Machine-learning estimates, not calculations

Calculations on migration of the Sn_Ge–Va_Ge pair in diamond-cubic germanium (net charge 0) with ML-estimated DFT-HSE06 yield a migration barrier of 1.07 eV.
Calculations on Cu on Hf's site next to Li on Hf's site in HfO2 (Pca21) with ML-DFT-HSE06 (remark: shallow levels aren't counted) yield a (−2/−1) double acceptor level below the conduction band of 4.77 eV.
With ML-predicted DFT-HSE06, we obtain for the As_O–Te_O pair in sinoite (disilicon dinitride oxide) an Eb (isolated defects minus complex) for (As_O-Te_O)⁻¹ formed from As_O⁻¹ + Te_O⁰ of 0.25 eV.
With estimated DFT-HSE06, we obtain for the Sr_Zn–F_i pair in sphalerite (zinc(II) sulfide) an Eb (isolated defects minus complex) for (Sr_Zn-F_i)⁺¹ formed from Sr_Zn⁰ + F_i⁺¹ of 0.41 eV.
Calculations on Cr migration by the interstitial mechanism in CaF2 (Fm-3m) (fluorite-type, charge 0) with ML-estimated DFT-r2SCAN yield a migration barrier of 1.1 eV.
With ML-estimated DFT-HSE06, we obtain for S on C's site next to Zn on C's site in 4H-SiC (P63mc) (remark: shallow levels aren't counted) a (+1/+2) double donor level above the valence band of 0.5 eV.
With estimated DFT-HSE06, we obtain for the Y_Ga–N_i pair in α-gallium mononitride (remark: shallow levels aren't counted) a (0/+1) donor level above the valence band of 1.71 eV.
Calculations on Se on N's site next to interstitial Li in β-Si3N4 (P63/m) with ML-estimated DFT-HSE06 yield an Eb (isolated defects minus complex) for neutral defects of 2.46 eV.
With estimated DFT-HSE06, we obtain for the C_Te–Ge_Cd pair in cubic cadmium(II) telluride an Eb (isolated defects minus complex) for neutral defects of 2.37 eV.
Calculations on the In_Mo–F_i pair in 2H-molybdenum(IV) sulfide (P6_3/mmc, No. 194) with ML-DFT-HSE06 yield an Eb (isolated defects minus complex) for Fermi energy at mid-gap of -0.45 eV.
With estimated DFT-HSE06, we obtain for the Mg_Ga–Mn_Ga pair in zincblende gallium monophosphide an Eb (isolated defects minus complex) for Fermi energy at mid-gap of -0.3 eV.
With ML-DFT-HSE06, we obtain for the Ti_In–H_i pair in indium gallium zinc oxide (InGaZnO4) (P2/m, No. 10) (an ordered alloy) an Eb (isolated defects minus complex) for Fermi energy at the conduction band edge of -0.19 eV.
With ML-predicted DFT-HSE06, we obtain for the C_Si–Co_i pair in diamond cubic elemental silicon (Fd-3m, No. 227) (remark: shallow levels aren't counted) a (0/+1) donor level below the conduction band of 0.24 eV.
Calculations on the Ga_N–Si_Al pair in 2H-aluminium nitride with ML-predicted DFT-HSE06 yield an Eb (isolated defects minus complex) for (Ga_N-Si_Al)⁺⁴ formed from Ga_N⁺³ + Si_Al⁺¹ of -1.1 eV.
Calculations on the Be_W–O_S pair in 2H-tungsten(IV) sulfide with ML-predicted DFT-HSE06 yield an Eb (isolated defects minus complex) for Fermi energy at the conduction band edge of 0.18 eV.
With estimated DFT-HSE06, we obtain for Y on Zn's site next to interstitial Co in zinc-blende ZnSe (F-43m) an Eb (isolated defects minus complex) for (Y_Zn-Co_i)⁺¹ formed from Y_Zn⁺¹ + Co_i⁰ of 0.13 eV.
Calculations on the Cu_Zn–Fe_Zn pair in B4 zinc monoxide with ML-DFT-HSE06 yield an Eb (isolated defects minus complex) for neutral defects of 0.24 eV.
With ML-DFT-HSE06, we obtain for the As_Ga–Li_Ga pair in beta-gallia (remark: shallow levels aren't counted) a (+1/+2) double donor level above the valence band of 0.73 eV.
With surrogate DFT-HSE06, we obtain for the O_N–K_i pair in h-boron nitride an Eb (isolated defects minus complex) for neutral defects of 2.35 eV.
Calculations on the B_C–Mn_i pair in carbon (C) (Fd-3m, No. 227) with surrogate DFT-HSE06 (remark: shallow levels aren't counted) yield a (0/+1) donor level below the conduction band of 2.16 eV.
With ML-DFT-HSE06, we obtain for the Fe_i–Mn_i pair in hafnium zirconate (HfZrO4) (Pc, No. 7) (an ordered alloy) (remark: shallow levels aren't counted) a (+4/+5) transition level above the valence band of 1.87 eV.
Calculations on the In_Hf–Na_Si pair in hafnium(IV) silicate (HfSiO4) (I4_1/amd, No. 141) with estimated DFT-HSE06 (remark: shallow levels aren't counted) yield a (+1/+2) double donor level above the valence band of 0.03 eV.
Calculations on the Be_In–Zr_In pair in bixbyite indium sesquioxide (Ia-3, No. 206) with ML-estimated DFT-HSE06 yield an Eb (isolated defects minus complex) for neutral defects of 1.99 eV.
With ML-DFT-HSE06, we obtain for the Cd_Sc–Sc_O pair in cubic scandium(III) oxide an Eb (isolated defects minus complex) for (Cd_Sc-Sc_O)⁺⁴ formed from Cd_Sc⁻¹ + Sc_O⁺⁵ of 2.42 eV.